{"compound": "Al-terminated Ti₂AlC(0001) (211 MAX structure)–Mo(110) interface", "method": "ML-r²SCAN+rVV10", "remark": "this method failed a lab check", "work of separation [J m⁻²]": 4.26}
{"compound": "TiSi₂(001) (C54 structure)–Co(0001) interface", "method": "ML-r²SCAN+rVV10", "remark": "this method failed a lab check", "work of separation [J m⁻²]": 4.10}
{"compound": "Nb-terminated Nb₂AlC(0001) (211 MAX structure)–Cu(001) interface", "method": "ML-r²SCAN+rVV10", "remark": "this method failed a lab check", "work of separation [J m⁻²]": 4.33}
{"compound": "Ni(001) on Ti-ended Ti5Si3(0001) (Mn5Si3 structure)", "method": "ML-r²SCAN+rVV10", "remark": "this method failed a lab check", "work of separation [J m⁻²]": 4.45}
{"compound": "Ta₂O₅(110) (B-type pentoxide structure)–Al₃Sc(111) interface", "method": "ML-r²SCAN+rVV10", "remark": "this method failed a lab check", "work of separation [J m⁻²]": 1.23}
{"compound": "Os(0001) on ZnF2(100) (rutile structure)", "method": "ML-r²SCAN+rVV10", "remark": "this method failed a lab check", "work of separation [J m⁻²]": 0.93}
{"compound": "ZnO(112̄0) (wurtzite structure)–RuAl(110) interface", "method": "ML-r²SCAN+rVV10", "remark": "this method failed a lab check", "work of separation [J m⁻²]": 1.82}
{"compound": "VN(110) (rock salt structure)–Tl(0001) interface", "method": "ML-r²SCAN+rVV10", "remark": "this method failed a lab check", "work of separation [J m⁻²]": 1.46}
{"compound": "Al-terminated AlB₂(0001) (aluminium diboride structure)–Rh(111) interface", "method": "ML-r²SCAN+rVV10", "remark": "this method failed a lab check", "work of separation [J m⁻²]": 4.68}
{"compound": "SiO₂(0001) (quartz structure)–Al(001) interface", "method": "ML-r²SCAN+rVV10", "remark": "this method failed a lab check", "work of separation [J m⁻²]": 0.21}
{"compound": "N-terminated MoN(112̄0) (δ-MoN structure)–Zn(0001) interface", "method": "ML-r²SCAN+rVV10", "remark": "this method failed a lab check", "work of separation [J m⁻²]": 0.75}
{"compound": "TiN(001) (rock salt structure)–Sn(100) interface", "method": "ML-r²SCAN+rVV10", "remark": "this method failed a lab check", "work of separation [J m⁻²]": 1.06}
{"compound": "ZrO₂(110) (polar orthorhombic hafnia structure)–Sn(100) interface", "method": "ML-r²SCAN+rVV10", "remark": "this method failed a lab check", "work of separation [J m⁻²]": 0.82}
{"compound": "NaCl(001) (rock salt structure)–AgMg(110) interface", "method": "ML-r²SCAN+rVV10", "remark": "this method failed a lab check", "work of separation [J m⁻²]": 0.28}
{"compound": "LiF(001) (rock salt structure)–Pb(111) interface", "method": "ML-r²SCAN+rVV10", "remark": "this method failed a lab check", "work of separation [J m⁻²]": 0.25}
{"compound": "Pt3Sn(111) on YPO4(100) (zircon structure)", "method": "ML-r²SCAN+rVV10", "remark": "this method failed a lab check", "work of separation [J m⁻²]": 0.74}